Machine-learning estimates, not calculations

diamond cubic Si (space group Fd-3m), interstitial Co next to interstitial H by surrogate HSE06 => binding energy evaluated at the conduction band's bottom 1.21 eV
3C-SiC, complex of substitutional indium on the silicon sublattice and an extra, interstitial sodium atom by estimated HSE06 => binding energy (positive if they attract) (Fermi level at the valence band's top) 0.37 eV